compound; symmetry; theory; hydrostatic bulk modulus [GPa]
intermetallic Ru2NbGa; P4/mmm, tetragonal; ML-DFT-r2SCAN; 244
intermetallic Y3Cr7; C2/m, monoclinic; ML-DFT-r2SCAN; 61